README: all listed values are machine-learned estimates of what the stated method would give and should not be cited as calculations or measurements. Some random noise has been added.

What does ML-estimated r2SCAN give for the segregation energy (energy change on moving the dopant from inside the semiconductor to its most stable interface site) of Be at a site normally held by Si at the boundary between Si(001) and a film of Lu5Si3 (relaxed from COD 7222809) (remark: an idealized interface)? -2.0 eV.
What does ML-estimated r2SCAN give for the interfacial segregation energy of Mo on Ge(110) with one Mo atom in an interstitial position at the interface (remark: an idealized interface)? about -3.43 eV.
For substitutional Sn on the Hf site paired with a single Hf vacancy at nearest-neighbour distance in HfO2 (P21/c) (remark: all defects neutral), ML-estimated HSE06 gives the pair binding energy as 0.0 eV.
For a single W interstitial sitting between the Mg film and the Si(001) surface (remark: an idealized interface), the interface segregation energy at the ML-estimated r2SCAN level of theory is about -1.8 eV.
ML-estimated HSE06 | one Fe atom in an interstitial position adjacent to a single Cr atom replacing C in C | defect-pair binding energy (all species neutral, positive for attraction) | 5.2 eV
The bulk-to-interface segregation energy for a single As atom replacing Si where amorphous Al0.9Mg0.1O1.45 meets SiGe(001) (remark: an idealized interface; a learned potential made the glass), according to ML-estimated r2SCAN, is -1.2 eV.
The ML-estimated HSE06 value of the defect binding energy (pair and separate parts all uncharged, positive means bound) for one W atom in place of a host Si atom and an interstitial Ni atom in adjacent positions in the SiGe, ordered as zinc blende (the real alloy is random) lattice is about 1.4 eV.
With ML-estimated r2SCAN, the interfacial segregation energy for interstitial Co at the boundary between SiGe(001) and a film of WSi2 (remark: an idealized interface) is -2.26 eV.
With ML-estimated HSE06, the pair binding energy (energy of the isolated neutral defects minus that of the neutral pair) for Te substituting for O directly beside one Zn atom in an interstitial position in β-Ga2O3 is -0.5 eV.
We report the ML-estimated r2SCAN+rVV10 work of separation for In(101) on MgF2(110) (rutile structure) with 9.1 H atoms per square nanometre trapped beneath the film (remark: this method failed a lab check: a work of adhesion's change between two substrates) as 0.3 J/m2.
Our ML-estimated r2SCAN+rVV10 estimate of the separation energy per unit area (after relaxation, impurity kept on the side that minimizes the energy) for rutile-type SnO2(101) covered first with 6.1 H atoms per square nanometre and then with Ag(001) (remark: this method failed a lab check: a work of adhesion's change between two substrates) is about 0.8 J/m2.
The predicted binding energy for a pair of adjacent defects in monolayer WS2 comprising Ti substituting for W and the S monovacancy (remark: all defects neutral), using ML-estimated HSE06, is about 0.9 eV.
If ML-estimated HSE06 is used for one Ta atom in place of a host Si atom next to a single Na atom replacing Si in SiGe (F-43m), the resulting pair binding strength (energy by which the neutral pair lies below its separate neutral constituents) is 1.57 eV.
Based on ML-estimated r2SCAN, the film-substrate work of separation (including relaxation, with the impurity remaining on the surface where it is more stable) for Li(110) deposited over 12.2 atoms/nm² of F on wurtzite-type AlN(11-20) (remark: not checked against measurements) is estimated at 2.1 J/m2.
When substitutional Fe on the Si site as a nearest neighbour of the P_Ge substitutional defect in SiGe is treated with ML-estimated HSE06, the defect binding energy (pair and separate parts all uncharged, positive means bound) is 2.0 eV.
For reference, the ML-estimated HSE06 defect-pair binding energy for a pair of adjacent defects in bulk 2H-WSe2 comprising the Al_i defect and Mg occupying one W site (remark: all defects neutral) is about 2.2 eV.
ML-estimated HSE06 puts the pair stabilization energy (energy saved by combining two neutral defects into a neutral complex) for substitutional Zn on the Ge site next to Zr on the Ge sublattice in Ge (Fd-3m) at 0.89 eV.
Evaluating the minimum segregation energy (interface minus semiconductor interior, at the most favourable site) for Se on a host lattice site at the interface of Ge(111) with an overlayer of Mo3Ge (remark: an idealized interface) with ML-estimated r2SCAN gives -3.0 eV.
